# Machine-learning estimates for known or invented materials

With ML-r2SCAN meta-GGA, we obtain for SrPtO3 in Pbca a hole mass of 3.20 m_0.
With ML-r2SCAN meta-GGA, we obtain for LaMg2NSn in P4/mmm, no. 123 a bulk modulus B of 77 GPa.
With ML-HSE06 hybrid DFT, we obtain for a-La0.6Al0.17Si0.12Ta0.11O1.67 (remark: a learned potential made the glass) an estimated band gap Eg including band-tail states of 5.28 eV.
Calculations on AuBr in P42/ncm with ML-r2SCAN meta-GGA yield a r2SCAN-calculated ε_inf of 5.51.
With ML-r2SCAN+rVV10 with HSE06 band edges, we obtain for a tetragonal TlInTe2(100)/monoclinic PbTi3O7(100) junction a hole barrier from the film into the substrate of 0.76 eV.
With ML-r2SCAN with HSE06 band edges, we obtain for a Lu vacancy defect in LuP2RbS6 in P-1, no. 2 (remark: further charges may be stable) an ε(0/+1) − Ev of 0.86 eV.
With ML-r2SCAN meta-GGA, we obtain for NbCr2 in contact with Si(001) an interface energy E_int of 0.51 J/m2.
Calculations on Ta3B4 in contact with GaN(000-1) with ML-r2SCAN meta-GGA yield an interface energy E_int of 1.35 J/m2.